Surrogate-model predictions for known or invented materials (not first-principles results).

- In(101) on RuSi(110) (caesium chloride structure): ML-r2SCAN+rVV10 (remark: this method failed a lab check) metal–substrate work of adhesion Wa (not exceeding 2σ_metal) 1.0 J m-2
- Al(111) coating on CaMoO4(001): ML-r2SCAN+rVV10 (remark: this method failed a lab check) metal–substrate work of adhesion Wa (not exceeding 2σ_metal) 0.8 J m-2